Estimates, from a fitted model

Columns: ML-estimated Vickers hardness [gigapascals]; ML-estimated formation enthalpy [eV/atom]
Zr0.12Ta0.88Si2: 14 -0.50
CoCuPdPtAu: 2.9 -0.08
cubic Si2Pb [Fd-3m]: 4.3 0.22
MnAlW: 9 -0.15
orthorhombic Ta2P3 [Cmcm]: 10 -0.81
tetragonal MnNi12 [I4/mmm]: 1.7 -0.06
KCo2Te2: 1.7 -0.41
Ir2K: 4.1 0.11
Ni0.85Co0.15Cu0.01As0.98SeS0.01: 6.3 -0.34
orthorhombic SrLaCuS3 [Pnma]: 2.7 -1.95
Mn5Ni2Si: 7.2 -0.29
InAu5: 1.8 -0.07
MnNiFePd: 2.7 -0.20
VHf: 3.7 -0.06
Ti3SiN2: 4.1 -1.49
B3Pt: 19 -0.02
orthorhombic BaLu2O4 [Pnma]: 8 -3.64
La3Ho2Ge7: 3.8 -0.85
cubic CIr6Sc2 [Fm-3m]: 9 -0.65
Ca2As3H4BrO11: 2.5 -1.79